Task: estimate the ML-r²SCAN+rVV10 result for the (100) surface of Cs3YSb2Te3S3 (P21).
Answer: surface energy 0.28 J/m²

Q: What does ML-r²SCAN+rVV10 with HSE06 band edges give for a film of TiN(100) on monoclinic HfZrO4(001) [ferroelectric hafnia (100)] (remark: this method failed a lab check)?
A: The electron barrier is 1.28 eV.

Q: What does ML-DFT (r2SCAN) give for the Se impurity in Cu at T = 700 K?
A: The free energy of segregation to grain boundaries is -0.80 eV.

Task: estimate the ML-r²SCAN+rVV10 with HSE06 band edges result for K2S(111) grown on trigonal SiO2(01-11).
Answer: valence offset (film less substrate) 5.98 eV

Task: estimate the ML model of a learned potential result for amorphous As0.61Se0.39.
Answer: density 4.33 g/cm³

Task: estimate the ML-hybrid DFT (HSE06) result for a Nb(i) center in monoclinic indium niobate (C2/m) (remark: further charges may be stable).
Answer: transition level above valence band (+1/0) 4.08 eV

Q: What does an ML model of the study of adsorption in HSE06 (starting from r²SCAN's structures) give for orthorhombic V4CrRu (131) (Cmmm)?
A: The adsorption energy of CO by HSE06 is -2.55 eV.

Task: estimate the ML-r²SCAN+rVV10 result for Nd24SiGe7Te14Se2 (P3m1).
Answer: formation energy -1.55 eV per atom

Task: estimate the ML-DFT (r2SCAN) result for rhombohedral Sc3Ir4 (R-3).
Answer: bulk modulus 197 GPa

Task: estimate the ML-DFT (r2SCAN) result for hexagonal Hf5CSb3 (P63/mcm).
Answer: formation energy -0.64 eV per atom

Task: estimate the ML-DFT (r2SCAN) result for orthorhombic SrScO(BO3) (Ima2) (remark: without LO-TO splitting).
Answer: highest zone-center phonon 1296 cm⁻¹

Task: estimate the ML-DFT (r2SCAN) result for orthorhombic Cu3AlRh2 (Cmmm).
Answer: plasma frequency 4.91 eV

Task: estimate the ML-RPBE result for tetragonal Pt4Co5 (110) (I4/mmm).
Answer: adsorption energy of O by RPBE 0.44 eV

Task: estimate the ML-r²SCAN+rVV10 result for tetragonal C10H6CaAs4O4 (I41/amd).
Answer: shear modulus 8.2 GPa

Task: estimate the ML-DFT (r2SCAN) result for the dilute limit of Ir doping in bcc indium.
Answer: heat of solution from its element 0.49 eV

Task: estimate the ML-r²SCAN with HSE06's shift result for amorphous Hf0.94Ba0.06O1.94 (remark: a learned potential made the glass; this method failed a lab check).
Answer: estimated Tauc gap 5.49 eV